Surrogate-model predictions

1. Pnnm Ti2Se(100) on Pm-3n V3Sb(100): ML-predicted r2SCAN+rVV10 interface separation energy 3.2 J/m²
2. aluminum(110)/manganese sulfide (100): ML-predicted r2SCAN+rVV10 (remark: this method failed a lab check: work of separation) interface separation energy 0.8 J/m²
3. Pt$_{5}$Se$_{4}$(001)/KAs(001): ML-predicted r2SCAN+rVV10 (remark: this method failed a lab check: work of separation) interface separation energy 0.7 J/m²
4. P-3m1 PtTe2(0001) on P4/nmm BiOI(001): ML-predicted r2SCAN+rVV10 (remark: this method failed a lab check: work of separation) interface separation energy 0.3 J/m²
5. Pm-3m SrHg(110) on Fddd Sc2Te3(001): ML-predicted r2SCAN+rVV10 (remark: this method failed a lab check: work of separation) interface separation energy 1.1 J/m²
6. tantalum nitride (10$\bar{1}$1) [P$\bar{6}$m2]/RbErS$_{2}$(10$\bar{1}$1): ML-predicted r2SCAN+rVV10 (remark: this method failed a lab check: work of separation) interface separation energy 1.4 J/m²
7. Fm-3m RbI(100) on Fm-3m AgBr(100): ML-predicted r2SCAN+rVV10 interface separation energy 0.3 J/m²
8. bismuth(0001)/triiron aluminide (111): ML-predicted r2SCAN+rVV10 interface separation energy 1.8 J/m²
9. cobalt aluminide (110)/thorium(110): ML-predicted r2SCAN+rVV10 interface separation energy 2.9 J/m²
10. molybdenum(100)/Nb$_{3}$Si(100): ML-predicted r2SCAN+rVV10 interface separation energy 4.7 J/m²
11. Si$_{3}$Ge(110) [diamond structure (100)]/tin monoxide (001): ML-predicted r2SCAN+rVV10 interface separation energy 1 J/m²
12. Fm-3m LuS(100) on Fm-3m LaMg3(111): ML-predicted r2SCAN+rVV10 interface separation energy 1.3 J/m²
13. vanadium(110)/titanium trialuminide (001): ML-predicted r2SCAN+rVV10 interface separation energy 4.1 J/m²
14. zirconium tritelluride (001)/Ta$_{3}$Al$_{2}$C(110): ML-predicted r2SCAN+rVV10 interface separation energy 1.7 J/m²
15. C2/m AlNbO4(001) on Cmm2 V2MoO8(010): ML-predicted r2SCAN+rVV10 interface separation energy 1.4 J/m²
16. niobium monoboride (001)/AuSn(10$\bar{1}$1): ML-predicted r2SCAN+rVV10 interface separation energy 2.6 J/m²